Estimates, from a fitted model

Columns: ML-estimated heat conductivity [W m⁻¹ K⁻¹]; ML-estimated Debye temperature [kelvin]
Bi2ZnK3I6Cl5: 0.302 131
Nd2SeS2: 2.28 272
AlGdS3: 1.29 325
CsLaTe2: 1.22 153
BeZnGe2As4: 12.9 370
SbPdRh: 15.3 252
Ni1.92O0.78N0.294Br0.006: 12.3 410
tetragonal Li0.2Cd0.95Mn0.05P2 (I4122): 2.63 292
ZnInGaTe4: 2.05 197
orthorhombic Bi2CuTm6 (Imm2): 4.71 187
CuGdSeS: 1.25 249
Li2Ir0.9Ti0.1O3: 3.63 423
BaCu1.92Ag0.08S2: 0.61 277
Zn0.62Co0.38S: 4.69 317
Cs4Br2O: 0.51 110
orthorhombic SnTe4Pd4 (Pbam): 11.3 192
ScGa3O6: 8.4 570
CrGeS3: 3.58 293
Tl3Cr4Y3S12: 1.13 255
K3Zn2SbSe2S3: 0.73 206
InAg6As3: 9.5 182
KGaS2 (potassium gallium disulfide): 2.77 249
ScEu3O6: 4.18 400
Y1.71Sc0.29Si2O7: 4.31 594